According to ML-DFT-r2SCAN, Mg$_{8}$Mn$_{3}$Cu$_{2}$Pd$_{3}$ [P4/mbm, #127] has a ħω_p of 4.44 eV.
At the ML-r2SCAN+rVV10 with HSE06 band edges level, a hafnium trisulfide (001) (P2$_{1}$/m)/hafnium oxide (110) (Fm$\bar{3}$m) junction shows a valence band step from HfO$_{2}$ to HfS$_{3}$ of -0.54 eV.
According to ML-DFT-r2SCAN, Fe$_{3}$PtC [P4/nmm, #129] has a heat of formation of 0.01 eV per atom.
At the ML-r2SCAN with HSE06 band edges level, the scandium antimonide/germanium(111) metal-semiconductor junction (remark: this method failed a lab check) shows an n-type barrier height of 0.35 eV.
According to ML-DFT-r2SCAN, ThTiO4 [I41/amd] has an electron band mass of 1.89 m_e.
According to ML-DFT-r2SCAN, TaTi$_{3}$S$_{6}$ [R$\bar{3}$, #148] has a rigidity modulus of 60 GPa.
According to ML-r2SCAN+rVV10, C10H8ClF3O2 [P-1] has a B$_{0}$ of 12.7 GPa.
At the ML-HSE06 + SOC level, the In$_{0.8125}$Ga$_{0.1875}$As/Al$_{0.75}$Ga$_{0.25}$As$_{0.25}$Sb$_{0.75}$ heterojunction on InP(110) (remark: this method failed a lab check) shows a valence band step from Al$_{0.75}$Ga$_{0.25}$As$_{0.25}$Sb$_{0.75}$ to In$_{0.8125}$Ga$_{0.1875}$As of -0.26 eV.
At the ML-DFT-HSE06 level, TlCd2SbO6 [Fm-3m] shows a high-frequency relative permittivity of 4.79.
According to an ML model of a learned potential, amorphous S$_{68}$Se$_{32}$ has a mass density ρ$_{m}$ of 2.67 g/cm³.
According to ML-DFT-HSE06, V on Ge's site in GeTiO4 [P2/c] (remark: further charges may be stable) has a (1+/0) donor level above the valence band of 1.93 eV.
At the ML-r2SCAN+rVV10 with HSE06 band edges level, an iridium oxide (101) (P4$_{2}$/mnm) contact to sodium bifluoride (01$\bar{1}$2) (R$\bar{3}$m) (remark: this method failed a lab check) shows an n-type barrier height of 3.47 eV.